ML estimates

We ran ML-r2SCAN on ScAg6B (R-3m) and found that its reflectance at the dip minimum is 53.6 %. We ran ML-r2SCAN+rVV10 shifted to the HSE06 gap on Mn4Ru4Cl21F7 (P2_1/c) and found that its direct absorption onset at α = 10 μm⁻¹ is 1.90 eV. When AgMgPO4 (Pnma) is calculated with ML-r2SCAN, the band strength A of the most intense IR absorption is 818 km/mol. When Cu2HgSnSeS3 (P-1) is calculated with ML-r2SCAN shifted to the HSE06 gap, the zero-frequency electronic refractive index is 3.18. When Rh(001) on a CdF2(111) substrate is calculated with ML-r2SCAN+rVV10 (remark: this method failed a lab check), the Wad (capped at 2γ_metal) is 0.98 J/m^2. When La2NH3 (P-3m1) is calculated with ML-r2SCAN, the r2SCAN gap without SOC is 1.63 eV. We ran ML-r2SCAN on Sr6YIn4Ni (P4/mmm) and found that its elastic stiffness C11 is 48 GPa. We ran ML-r2SCAN on LiCaGd2AlTiO8 (P-42_1m) and found that its ferromagnetic stabilization energy relative to the lowest competing magnetic order is -3 meV per magnetic atom. We ran ML-r2SCAN on Zr3OAs (R-3) and found that its width of the widest forbidden frequency range between phonon bands is 72 cm⁻¹. When Sc4RhPdZn2 (R-3m) is calculated with ML-r2SCAN, the imaginary part of the interband dielectric function at 3 eV is 8.8. When Ba3Zn3As3IrS12 (P2_1) is calculated with ML-r2SCAN+rVV10, the elastic stiffness C11 is 72 GPa. When the IrO2(110) (P4_2/mnm)/CuPN2(110) (I-42d) interface, fit 2 is calculated with ML-r2SCAN+rVV10 with HSE06 band edges (remark: this method failed a lab check), the hole Schottky barrier is 1.14 eV. When K2USnO6 (Fm-3m) is calculated with ML-r2SCAN shifted to the HSE06 gap with spin–orbit coupling, the direct contribution to the absorption coefficient at 589 nm is 0.0 per μm. When TmMg3Mn4O12 (Im-3) is calculated with ML-r2SCAN+U, the abs. cross section per particle volume (small sphere in water, 400–700 nm) is 7.27 μm²/μm³. When Rb9P2Se3Cl4F5 (P4/mmm) is calculated with ML-r2SCAN with spin–orbit coupling, the conduction-band spin-splitting coefficient α is 0.0000 eV Å. We ran ML-r2SCAN on ZrTi3Co2N2 (Pmma) and found that its Fermi-level density of states g(EF) in the presence of SOC is 0.457 per eV per atom.